ML-r²SCAN gives a-Si0.55Al0.32Ti0.13Ox (remark: a learned potential made the glass) an estimated Eg (with band tails) of 3.12 eV.